ML-r2SCAN+rVV10 gives amorphous Si32S31Ge28P9 (remark: a learned potential made the glass) an E of 54 GPa. ML-r²SCAN gives crystalline Mo3Pd on top of amorphous Al2O3 (remark: a learned potential made the glass; this method failed a lab check) an effective work function of the metal on the dielectric of 4.36 eV. ML-r²SCAN predicts that Ca3Au4In (R-3m) has an estimated VBM–CBM gap of 0.00 eV. ML-r²SCAN predicts that ordered Ta1.5Nb1.5Sb (Pmm2) has a shear modulus of 91 GPa. ML-r2SCAN with HSE06 band edges predicts that H in an interstitial position (H_{i}) in yttrium carbodiimide (Y2(CN2)3) (C2/m) (remark: further charges may be stable) has a charge-state transition level (-/0) referenced to the VBM of 2.46 eV. an ML model of a learned potential gives amorphous Si0.69Ta0.28Y0.03O1.94N0.12 a ρ of 3.72 g/cm³. ML-r²SCAN predicts that a neutral Zn vacancy in CaLaZn10 (P4/nmm) (Zn-rich) has a formation energy of 0.83 eV. ML-HSE06 predicts that the (100) face of ferric oxide (Fe2O3) (C2/m) (from the bulk band edges) has an E_vac − E_VBM of 7.12 eV. ML-r²SCAN predicts that Y10Ga3Cu3 (C2) has an estimated VBM–CBM gap of 0.00 eV. ML-r²SCAN predicts that Ga5Hg4KS6Se6 (P1) has an estimated VBM–CBM gap of 1.49 eV. ML-HSE06 gives Ba2FeO6Te (C2/m) a high-frequency dielectric constant of 3.94. ML-r2SCAN+rVV10 predicts that a dilute Sc impurity in bismuth-II has a heat of solution with respect to the pure elemental solute of -0.58 eV. ML-r2SCAN+U predicts that a neutral Y monovacancy (V_{Y}) in BaO10Y4 (P-1) (Y-rich) has a formation energy of 12.58 eV. ML-r2SCAN+rVV10 predicts that amorphous SiO2–B2O3–P2O5–ZnO (62.5 mol% SiO2, 13.1 mol% B2O3, 11.9 mol% P2O5, 12.5 mol% ZnO) (remark: a learned potential made the glass) has an E_form of -2.64 eV/atom. ML-r2SCAN+rVV10 gives the rhenium trioxide-type ReO3(110)/In(101) interface (remark: this method failed a lab check) an interfacial cleavage energy of 0.74 J/m². ML-r2SCAN and HSE06 predicts that Br2Cu5F3K5O15Si5 (Pmc21) has an ε(0) of 6.9.